Approximate values from a learned model for known or invented materials.

We ran ML-r2SCAN with HSE06 band edges on Te on Nb's site in NaNbTe2 (space group R3m) (remark: further charges may be stable) and found that its transition level above valence band (0/-1) is 0.55 eV. We ran ML-DFT-HSE06 on Co on Zn's site in ZnSc2Se4 (space group Fd-3m) (remark: further charges may be stable) and found that its transition level above valence band (0/-1) is 1.33 eV. We ran ML-DFT-HSE06 on Pd at the vanadium position in Y₈VNi₇Bi₈ intermetallic (space group F4̄3m, #216) (remark: further charges may be stable) and found that its transition level above valence band (0/-1) is 0.23 eV. When the Ag vacancy in silver cadmium aluminum selenide AgCd₂AlSe₄ (space group I4̄2m, #121) is calculated with ML-DFT-HSE06 (remark: further charges may be stable), the transition level above valence band (0/-1) is 0.12 eV. We ran ML-DFT-HSE06 on Cr at the Mg position in ordered Mg₀.₅Zn₀.₅Se₀.₅S₀.₅ (space group R3m, #160) (remark: further charges may be stable) and found that its transition level above valence band (0/-1) is 2.32 eV. When Br at the S position in indium monosulfide (InS) (space group P6₃/mmc, #194) is calculated with ML-DFT-HSE06 (remark: further charges may be stable), the transition level above valence band (0/-1) is 1.71 eV. When a Nb self-interstitial in gallium niobate (GaNbO₄) (space group C2/m, #12) is calculated with ML-r2SCAN with HSE06 band edges (remark: further charges may be stable), the transition level above valence band (0/-1) is 4.44 eV. When Fe on S's site in Tl2UO2S2 (space group C2/m) is calculated with ML-DFT-HSE06 (remark: further charges may be stable), the transition level above valence band (0/-1) is 1.33 eV. We ran ML-r2SCAN with HSE06 band edges on O on F's site in BaSiF6 (space group R-3m) (remark: further charges may be stable) and found that its transition level above valence band (0/-1) is 4.39 eV. We ran ML-DFT-HSE06 on P at the S position in stannite Ag₂CdSnS₄ (remark: further charges may be stable) and found that its transition level above valence band (0/-1) is 0.98 eV. When Zn on O's site in Al2GeO5 (space group Cmcm) is calculated with ML-r2SCAN with HSE06 band edges (remark: further charges may be stable), the transition level above valence band (0/-1) is 4.68 eV. We ran ML-DFT-HSE06 on the S vacancy in lanthanum yttrium sulfide LaY₇S₁₂ (space group C2/c, #15) (remark: further charges may be stable) and found that its transition level above valence band (0/-1) is 2.99 eV. When C at the P position in gallium aluminum phosphide GaAl₂P₃ (space group Cc, #9) is calculated with ML-DFT-HSE06 (remark: further charges may be stable), the transition level above valence band (0/-1) is 0.05 eV. We ran ML-r2SCAN+rVV10 with HSE06 band edges on Ag vacancy in Ag2BeSnS4 (space group Pc) (remark: further charges may be stable) and found that its transition level above valence band (0/-1) is 0.16 eV. When S at the O position in actinium(III) oxide (Ac₂O₃) (space group Ia3̄, #206) is calculated with ML-DFT-HSE06 (remark: further charges may be stable), the transition level above valence band (0/-1) is 4.39 eV. When Sb vacancy in YSb3Te6 (space group R3m) is calculated with ML-r2SCAN+rVV10 with HSE06 band edges (remark: further charges may be stable), the transition level above valence band (0/-1) is 0.00 eV. We ran ML-DFT-HSE06 on F at the Se position in cesium platinum selenide CsPt₂Se₃ (space group R3̄m, #166) (remark: further charges may be stable) and found that its transition level above valence band (0/-1) is 1.39 eV. When Ni at the Ge position in K₂NaAl₃Ge₆O₁₈ (space group P2₁2₁2₁, #19) is calculated with ML-DFT-HSE06 (remark: further charges may be stable), the transition level above valence band (0/-1) is 1.95 eV. We ran ML-DFT-HSE06 on C at the O position in LuAM (LuAM) (remark: further charges may be stable) and found that its transition level above valence band (0/-1) is 3.36 eV. When a Mg antisite on the Ta site in lanthanum magnesium tantalum nitride LaMg₂TaN₄ (space group Pmn2₁, #31) is calculated with ML-r2SCAN with HSE06 band edges (remark: further charges may be stable), the transition level above valence band (0/-1) is 1.27 eV. We ran ML-DFT-HSE06 on C at the P position in barium phosphide BaP₃ (space group C2/m, #12) (remark: further charges may be stable) and found that its transition level above valence band (0/-1) is 0.78 eV. When Al at the Si position in BaCa₂MgSi₂O₈ (space group P3̄, #147) is calculated with ML-DD-RSH-CAM (remark: further charges may be stable), the transition level above valence band (0/-1) is 2.67 eV. We ran ML-DFT-HSE06 on N at the O position in YDS (Y₂Si₂O₇) (space group P2₁/m, #11) (remark: further charges may be stable) and found that its transition level above valence band (0/-1) is 2.55 eV. We ran ML-DD-RSH-CAM on the Se vacancy in copper zinc gallium selenide CuZn₂GaSe₄ (space group I4̄2m, #121) (remark: further charges may be stable) and found that its transition level above valence band (0/-1) is 2.25 eV.